Estimates, from a fitted model

For each compound: ML-estimated thermal conductivity k [W/(cm K)]; ML-estimated enthalpy of formation [eV atom⁻¹]; ML-estimated shear modulus [gigapascals]; ML-estimated Vickers hardness H_V [HV]
Sb3Al4.75Fe0.25O12: 0.0389 -2.63 44.3 701
Nd0.98Pr0.02Te2: 0.164 -1.42 28.2 190
Sr4GdFe3O10 [Cm]: 0.0273 -2.70 52 580
HoKHBO4: 0.0188 -2.75 36.3 490
Na0.1Mn0.9Se [P63/mmc, hexagonal]: 0.0217 -0.85 20.5 160
IrBiCa: 0.059 -0.53 31.0 360
Cu0.55Ag0.4As0.8In0.2Te2: 0.0066 -0.12 17.9 140
Cd3GdSi3As7: 0.0206 -0.38 31.0 490
Ca2.99Fe0.01Al2Si3O12H0.28: 0.061 -3.40 107 1500
Nb3.5Cd0.5: 0.183 0.01 40.0 310
Cr2O2S: 0.076 -1.87 86 1200
FeBi0.2Sb1.8Te4: 0.0106 -0.15 16.3 100
Cs2LaBr5: 0.0052 -2.24 7.5 50
CuCo1.1Sn0.9S4: 0.0211 -0.53 34.5 380
Zr0.27Ti0.73CoP: 0.081 -1.11 119 1000
Tb2Se3: 0.0136 -2.11 34.3 290
Zr2Ba3O7 [P42/mnm, tetragonal]: 0.0237 -3.56 69 720
HfCu2Te4 [Cmmm]: 0.0115 -0.50 18.6 220
Ag2SiS3: 0.00274 -0.49 15.8 180
La0.92Tb0.08: 0.086 -0.05 15.0 52
BaPtF4: 0.0161 -2.73 14.8 220
RhTm2P2: 0.089 -1.46 57 648
Al0.8AsIn0.2: 0.124 -0.53 38.8 541
FeHfSb: 0.100 -0.50 63 608